Approximate values from a learned model for known or invented materials:

With ML-r²SCAN, we obtain for Zr<sub>3</sub>MgAl [Cmcm] a plasma frequency of 2.8 eV.
Calculations on Au3Hf on amorphous SiO2 with ML-r²SCAN (remark: a learned potential made the glass) yield a unrelaxed work of separation of 0.5 J/m².
Calculations on La<sub>8</sub>BiSb<sub>4</sub>S<sub>15</sub> [P2/c] with ML-r2SCAN+rVV10 yield a predicted band gap of 0.0 eV.
With ML-r2SCAN+rVV10, we obtain for C<sub>2</sub>H<sub>16</sub>B<sub>9</sub>P [P2<sub>1</sub>] a hole mass of 7 m_e.
Calculations on Na<sub>2</sub>Cr<sub>2</sub>O<sub>7</sub>·2H<sub>2</sub>O [P2<sub>1</sub>] with ML-r²SCAN yield a mean lattice thermal conductivity with one isotope of each element at 300 K by the Boltzmann equation in r2SCAN of 1.0 W/(m K).
Calculations on SrScAs<sub>3</sub>SiO<sub>3</sub>N<sub>4</sub> [P6<sub>3</sub>mc] with ML-r²SCAN yield a formation energy of -1.5 eV/atom.
With ML-r2SCAN+rVV10, we obtain for La<sub>2</sub>YMgSiN<sub>5</sub> [P-1] a formation energy of -1.6 eV/atom.
With ML-HSE06, we obtain for an Ir atom occupying a Sr lattice site (Ir<sub>Sr</sub>) in Sr<sub>2</sub>GaAlSe<sub>5</sub> [Cmc2<sub>1</sub>] (remark: further charges may be stable) a transition level above valence band (0/-1) of 1.4 eV.